* YIn$_2$N$_3$ [P$\bar{3}$m1]: ML-r2SCAN+SOC conduction spin splitting 0.0 meV
* Cs$_4$HgSb$_2$ [R$\bar{3}$m]: ML-r2SCAN+SOC conduction spin splitting 0.0 meV